Task: estimate the ML-DFT-r2SCAN result for Ca4ClCo4FSr4 (space group Pm).
Answer: estimated band gap 0.00 eV

Task: estimate the ML-DFT-r2SCAN result for a-HfO2 covered by crystalline BePt (remark: a learned potential made the glass; this method failed a lab check).
Answer: effective work function 4.35 eV

Q: What does ML-DFT-r2SCAN give for the (11-21) InNZn2 surface (space group P3m1)?
A: The surface energy is 0.59 J/m2.

Q: What does ML-r²SCAN+rVV10 give for monolayer Bi2Te3/As(0001)?
A: The unrelaxed work of separation is 0.28 J/m².

Q: What does ML-DFT-r2SCAN give for Ba3O13Si2Sn3 (space group P-4m2)?
A: The formation energy is -2.59 eV/atom.

Task: estimate the ML-HSE06+SOC result for the In0.1875Al0.375Ga0.4375Sb/GaSb0.4375P0.5625 heterojunction on GaP0.8125Sb0.1875(001) (remark: this method failed a lab check).
Answer: electron barrier from the first layer into the second 0.35 eV

Task: estimate the ML-DFT-r2SCAN result for the (10-17) P6Rh6Sr3Ta2 surface (space group R3m).
Answer: work function 3.73 eV

Q: What does ML-DFT-HSE06 give for Cl2Cu12O13Si6Te4 (space group C2/c)?
A: The estimated band gap is 2.06 eV.

Task: estimate the ML-DFT-r2SCAN result for AgLa12Ni6 (space group Im-3).
Answer: estimated band gap 0.00 eV

Q: What does ML-DFT-r2SCAN give for a dilute Ir solute in Al (space group Fm-3m)?
A: The heat of solution from its element is -2.21 eV.

Task: estimate the ML-DFT-r2SCAN result for amorphous As35Y33Al32 oxide (remark: a learned potential made the glass).
Answer: static dielectric constant 11.8

Task: estimate the ML model of a dielectric-dependent hybrid+SOC result for β-Al0.25Ga1.75O3/β-Ga2O3 on β-Al0.5In0.25Ga1.25O3(001) (remark: this method failed a lab check).
Answer: electron barrier from the first layer into the second -0.18 eV

Task: estimate the ML-r²SCAN+rVV10 result for the (0001) surface of CaBr2 (space group P-3m1).
Answer: ionization energy 7.84 eV

Task: estimate the ML-r²SCAN+rVV10 result for Ca2Cr3S12Sn (space group Pmmm).
Answer: plasma frequency 1.33 eV

Q: What does ML-r²SCAN+U+rVV10 give for Cl6CrInRb (space group C2)?
A: The hole mass is 22.5 m_e.

Task: estimate the ML-r²SCAN+rVV10 result for Co(0001) on Sc-ended ScB2(0001) (aluminium diboride structure) (remark: this method failed a lab check).
Answer: work of separation 4.07 J/m²

Q: What does ML-r²SCAN+rVV10 give for FrMg3SnAsCl14 (space group R-3m)?
A: The hole mass is 7.0 m_e.

Task: estimate the ML-r²SCAN+rVV10 result for bilayer V2CSe2 (remark: this method failed a lab check).
Answer: work of separation 0.389 J/m²

Q: What does ML-DFT-r2SCAN give for the (010) surface of GaNbO4 (space group P2/c)?
A: The ionization energy is 7.60 eV.

Task: estimate the ML-DFT-r2SCAN result for the (111) surface of Pd2TiIn (space group Fm-3m).
Answer: surface energy 1.59 J/m2

Task: estimate the ML-r²SCAN+rVV10 result for monolayer ZrS2/IrO2(110).
Answer: unrelaxed work of separation 0.37 J/m²

Q: What does ML-HSE06+SOC give for In0.125Ga0.875As0.25Sb0.75/In0.4375Al0.5625As on InP(001) (remark: this method failed a lab check)?
A: The hole barrier from the first layer into the second is 1.01 eV.

Task: estimate the ML-DFT-r2SCAN result for the (100) Cd27SeTe26 surface (space group F-43m).
Answer: ionization energy 5.38 eV

Q: What does ML-DFT-r2SCAN give for amorphous 55.1SiO2·23.2Ta2O5·21.7Al2O3 (remark: a learned potential made the glass)?
A: The formation energy is -2.97 eV/atom.

Q: What does ML-r²SCAN+rVV10 give for NaAsSeS (space group Pm)?
A: The bulk modulus is 28.1 GPa.

Task: estimate the ML-r²SCAN+rVV10 with HSE06 band edges result for the rhombohedral ZnSnF6(01-12)/cubic AlSb(110) heterojunction.
Answer: valence offset (film less substrate) -5.55 eV

Q: What does ML-DFT-r2SCAN give for Sc2TaVRu2Pt2 (space group P-3)?
A: The shear modulus is 72 GPa.

Task: estimate the ML-HSE06+SOC result for the Al0.125In0.875P/Ga0.625Al0.375Sb heterojunction on InP(001) (remark: this method failed a lab check).
Answer: electron barrier from the first layer into the second 0.44 eV

Q: What does ML-DFT-r2SCAN give for Ni3PbSn6 (space group Pmmn)?
A: The formation energy is -0.06 eV/atom.

Task: estimate the ML-DFT-r2SCAN result for the YC2/AlGaN2(0001) metal-semiconductor junction.
Answer: interface energy 0.70 J/m²

Q: What does ML-HSE06+SOC give for the In0.25Ga0.75As0.4375P0.5625/In0.3125Al0.6875As0.75P0.25 heterojunction on InP(001) (remark: this method failed a lab check)?
A: The hole barrier from the first layer into the second is 0.32 eV.

Task: estimate the ML-DFT-r2SCAN result for Ag4Ca2V (space group P3221).
Answer: phonon-limited resistivity at 300 K 53 μΩ cm